Estimates, from a fitted model

For each compound: ML-estimated enthalpy of formation from the elements [eV/atom]; ML-estimated bulk modulus [GPa]
Bi2Br11Li2Rb3 -1.37 14.1
NaO9PTi2 -2.64 70
H2W 0.11 192
Br5CPr3 -1.85 31.3
AlBrO3Ti -2.94 62
CaFHO -2.85 42.9
Cl6MgRb4 -2.29 18.6
Fe2GdI9Tl2 -0.77 15.6
rhenium tetrabromide -0.47 13.4
CdCs2H4 -0.23 10.9
BaH6NaPr -0.56 35.4
GaITe -0.54 19.5
Cu2Sr -0.06 48.9
Ag2FeS4Si -0.56 65
Y2Ge17 -0.20 75
NdCo0.9Fe0.1O2.985 -2.59 171
B2O5Rb4 -2.29 34.5
Ga3La -0.59 67
O6Rb2TeY2 -2.65 62
GaO3Sc -3.11 197
Pd3Sb -0.48 150
Al3H11Sr -0.19 29.5
S5Si3 -0.78 17.7
B2Ce -0.70 143